Estimates, from a fitted model

Each compound, then its ML-estimated melting point [K]
Cs2Sn(AsSe3)2: 774
LiClO3: 498
KSCN0.9As0.1: 529
Ca2CuSn2O7: 1788
Sr4N7 (P21/c): 1237
CaEu2: 1009
IHg2: 535
RbCl2: 532
Zn3Te2H2: 643
YbIr3: 2095
Al2Se5: 974
Ca3WN4: 1905
CaMg: 990
K3Te11Pt3: 970
Nd3AgGeS13Mo3: 1444
CuIn2S3I: 1111